According to ML-r2SCAN, a (100)-oriented InGa5Al surface [P4/mmm, #123] has a tensile surface stress averaged over directions of 1.08 N/m.